A fitted model's guesses

We ran ML-r2SCAN+rVV10 on B$_{14}$SbAs$_3$O$_{29}$ (C2, #5) and found that its compression modulus is 37.4 GPa.
When lanthanum palladium antimonide (La$_3$Pd$_7$Sb$_4$) (I4/mcm, #140) is calculated with ML-r²SCAN, the ħω_p is 2.48 eV.
We ran ML-r2SCAN+rVV10 on Cs2SnTeS2 (C2/m) and found that its estimated E$_{gap}$ is 2.08 eV.
We ran ML-HSE06 with spin–orbit coupling on the AlSb/Ga$_{0.9375}$Al$_{0.0625}$Sb interface grown on InAs(110) (remark: this method failed a lab check) and found that its electron barrier from AlSb into Al$_{0.0625}$Ga$_{0.9375}$Sb is -0.30 eV.
We ran an ML model of a learned potential on Si–Sc–O–N glass (30.1 at.% Si, 8 at.% Sc, 41.5 at.% O and 20.4 at.% N) and found that its dens. is 2.80 g cm⁻³.
We ran ML-r2SCANh on Cs2CaTe2 (Ibam) and found that its high-frequency relative permittivity is 3.58.
When intermetallic Ca$_3$MgSc$_{20}$Rh$_8$ (Amm2, #38) is calculated with ML-r²SCAN, the compression modulus is 64 GPa.
We ran ML-r2SCAN+rVV10 on face-centered cubic Pt(110) on top of tetragonal BaAu$_2$O$_4$(110), coincidence cell 2 (remark: this method failed a lab check) and found that its work of separation is 2.44 J m⁻².
When Pt2TaSn (Pma2) is calculated with ML-r²SCAN, the enthalpy of formation is -0.56 eV atom⁻¹.
When a film of Ga$_3$Cu on amorphous HfO$_2$ is calculated with ML-r²SCAN (remark: a learned potential made the glass; this method failed a lab check), the EWF is 3.88 eV.
We ran ML-r²SCAN on Fe3Ge on GaAs(001) and found that its specific interface energy γ$_i$ is 2.07 J m⁻².
When zinc palladium oxide (ZnPd$_3$O$_6$) (Cmmm, #65) is calculated with ML-r²SCAN, the static dielectric constant κ is 19.4.
When the (011) surface of BaPbCr2O5 (Pnma) (from the bulk band edges) is calculated with ML-HSE06, the ionisation energy is 4.56 eV.
When Nd2FeCo17Si8 (Fmmm) is calculated with ML-r²SCAN (remark: 4f levels left out), the estimated E$_{gap}$ is 0.00 eV.
We ran ML-r2SCAN+rVV10 on calcium tin phosphide (CaSn$_2$P$_2$) (P4$_2$mc, #105) and found that its hole effective mass is 0.35 m₀.
We ran an ML model of a dielectric-dependent hybrid with spin–orbit coupling on the Ba$_{0.5}$Sr$_{0.5}$Zr$_{0.25}$Ge$_{0.75}$O$_3$/Ba$_{0.5}$Sr$_{0.5}$Zr$_{0.75}$Sn$_{0.25}$O$_3$ interface grown on SrTiO$_3$(001) (remark: this method failed a lab check) and found that its hole barrier from Ba$_{0.5}$Sr$_{0.5}$Zr$_{0.25}$Ge$_{0.75}$O$_3$ into Ba$_{0.5}$Sr$_{0.5}$Zr$_{0.75}$Sn$_{0.25}$O$_3$ is 0.44 eV.
When Mg–Al–Zr–O glass (26.3 at.% Mg, 10.5 at.% Al, 7 at.% Zr and 56.1 at.% O) is calculated with ML-r2SCAN+rVV10 (remark: a learned potential made the glass), the dens. is 3.53 g cm⁻³.
When the (100) surface of intermetallic Rh$_3$Zn$_2$Ga (P$\bar{4}$3m, #215) is calculated with ML-PBEsol, the work function φ is 4.44 eV.
We ran an ML model of a learned potential on amorphous Ge19As8Se73 and found that its dens. is 3.98 g cm⁻³.
We ran ML-r²SCAN on tantalum gallium molybdenum carbide (Ta$_2$GaMo$_2$C$_2$) (P$\bar{3}$m1, #164) and found that its compression modulus is 238 GPa.
When the Cd$_{0.1875}$Zn$_{0.8125}$Se/Al$_{0.625}$Ga$_{0.375}$As$_{0.75}$Sb$_{0.25}$ interface grown on Zn$_{0.5625}$Cd$_{0.4375}$S(001) is calculated with ML-HSE06 with spin–orbit coupling (remark: this method failed a lab check), the hole barrier from Zn$_{0.8125}$Cd$_{0.1875}$Se into Al$_{0.625}$Ga$_{0.375}$As$_{0.75}$Sb$_{0.25}$ is -1.05 eV.
We ran an ML model of a learned potential on GaGeAsS glass (atomic ratio Ga:Ge:As:S = 21:32:31:16) and found that its dens. is 4.55 g cm⁻³.
We ran ML-r²SCAN on the ($\bar{1}$11) surface of NiSr$_2$TeO$_6$ (C2/m, #12) and found that its surface energy σ is 1.21 J m⁻².
When the (001) surface of Ca3Sn2O7 (Cmcm) is calculated with ML-r2SCAN+rVV10, the surface energy σ is 1.47 J m⁻².